Machine-learning estimates, not calculations

Q: What does surrogate r2SCAN+rVV10 give for OsP2(001) [Pnnm] deposited on Zr3GeO8(101) [I-42m]?
A: The separation work is 2.04 J m⁻².

Task: estimate the surrogate r2SCAN+rVV10 result for P4/mbm Ta3B2(110) on C2/c Y2SiO5(20-1) (remark: this method failed a lab check: work of separation).
Answer: separation work 1.8 J m⁻²

Q: What does surrogate r2SCAN+rVV10 give for ThRh3(110) [Pm-3m] deposited on Fe3Al(110) [Fm-3m]?
A: The separation work is 5.04 J m⁻².

Q: What does surrogate r2SCAN+rVV10 give for GaSe(0001) [P-6m2] deposited on HfS3(001) [P21/m]?
A: The separation work is 0.24 J m⁻².

Task: estimate the surrogate r2SCAN+rVV10 result for CoPt(001) [P4/mmm] deposited on SrRuO3(010) [Pnma].
Answer: separation work 3.4 J m⁻²

Task: estimate the surrogate r2SCAN+rVV10 result for TbMg(111) [Pm-3m] deposited on AgGaTe2(110) [I-42d] (remark: this method failed a lab check: work of separation).
Answer: separation work 2.25 J m⁻²

Task: estimate the surrogate r2SCAN+rVV10 result for CuS(0001) [P63/mmc] deposited on Ir(111) [Fm-3m].
Answer: separation work 2.41 J m⁻²

Task: estimate the surrogate r2SCAN+rVV10 result for Pd3S(111) [Cmcm] deposited on Hf(0001) [P63/mmc].
Answer: separation work 4.44 J m⁻²